Estimates, from a fitted model

For each compound: ML-estimated modulus of rigidity [GPa]; ML-estimated bulk modulus [GPa]; ML-estimated thermal conductivity [W/(m K)]; ML-estimated mean atomic volume [Å³]; ML-estimated enthalpy of formation from the elements [eV/atom]
Sr$_{3}$In$_{2}$P$_{4}$ (No. 15), 29.2 51 2.12 26.7 -0.96
Ho$_{5}$Tl$_{3}$, 26.7 60 3.57 27.5 -0.48
Rh$_{0.85}$Ir$_{0.15}$S$_{1.97}$, 50 133 6.8 15.79 -0.52
Ti$_{0.45}$Ni$_{0.55}$C$_{0.98}$, 114 221 20.7 9.43 -0.37
Nd$_{2}$Al$_{9}$Cr$_{3}$Cu$_{8}$, 62 112 19.1 15.32 -0.28
SCl2O6, 6.6 11.0 2.17 16.66 -0.31
Gd$_{0.11}$Eu$_{0.89}$, 9.3 12.9 1.46 46.1 -0.08
HfLi, 27.6 54 24.9 19.90 0.02
Mo$_{0.85}$Re$_{0.15}$NbV, 65 225 43.1 15.81 -0.11
Ba$_{0.92}$Fe$_{4}$Sb$_{1.1}$Sn$_{10.9}$ (No. 204), 39.7 75 4.33 21.9 -0.16
Ti3InCuHg (F-43m), 53 119 7.9 17.33 -0.21
Ag0.7Ni0.3 (Fm-3m), 36.6 121 139 15.18 0.13
Be$_{2.25}$Mg$_{0.75}$Sb$_{0.995}$Bi$_{0.995}$Te$_{0.01}$, 29.0 60 4.65 20.1 -0.07
K$_{3}$Na$_{2}$Ga$_{3}$GeAs$_{6}$, 16.6 30.6 1.39 26.0 -0.51
Fe$_{2}$Te$_{3}$O$_{9}$, 23.2 44.2 2.43 14.34 -1.34
TlFeSb$_{4}$F$_{16}$, 12.1 23.9 0.73 16.52 -2.34
Ca$_{2}$CoF$_{6}$, 38.8 80 2.84 12.98 -3.56
CaSiSe$_{3}$, 17.8 37.4 1.28 25.8 -1.26
CaGd$_{2}$Al$_{3}$P$_{3}$O$_{16}$, 71 134 3.01 11.26 -3.34
Nb$_{2}$Te$_{9}$, 20.4 41.4 10.1 29.4 -0.30
Mg$_{2}$O, 49.2 85 59 12.89 -1.95
PbI4, 5.6 10.8 0.454 44.2 -0.32
Sr$_{3}$Sn$_{2}$H$_{6}$O$_{10}$, 35.3 70 2.47 11.28 -2.02
ZnNi$_{0.93}$Cu$_{1.07}$Sb, 37.3 106 46.1 15.02 -0.19